formula & functional & remark & static dielectric constant \\
\hline
amorphous lead-selenium (10 at.% Pb and 90 at.% Se) & ML-DFT-r2SCAN & a learned potential made the glass & 12.3 \\
amorphous Al88Mg12 oxide & ML-DFT-r2SCAN & a learned potential made the glass & 8.6 \\
amorphous Al$_{0.58}$Si$_{0.28}$Ti$_{0.14}$O$_{1.71}$ & ML-DFT-r2SCAN & a learned potential made the glass & 8.1 \\
amorphous Ga60In29W11 oxide & ML-DFT-r2SCAN & a learned potential made the glass & 13.2 \\